Estimates, from a fitted model

# ML-estimated band-gap energy [eV]; ML-estimated formation energy [eV/atom]
Ge₀.₂₅Si₀.₇₅C is 2.87, -0.25
Ga3 K3 S20 Sn7 is 2.61, -0.81
Sr0.95Ba0.05GeO3 (space group Pmma) is 4.15, -2.62
Cd2 S16 Sn6 Sr3 Te1 is 1.96, -0.95
Ba2 K2 O3 is 3.40, -2.18
Cu₂HgGeS₃.₉₅Se₀.₀₅ is 1.37, -0.39
Rb2CaP2S6 is 3.81, -1.23
O0.06SSb2Te1.94 is 0.49, -0.19